Task: estimate the ML-r2SCAN result for KCu6AlAs2 (P2/m).
Answer: magnetization 0.02 T

Q: What does ML-r²SCAN+U give for TlCu2VO5 (P4mm)?
A: The magnetization is 0.00 T.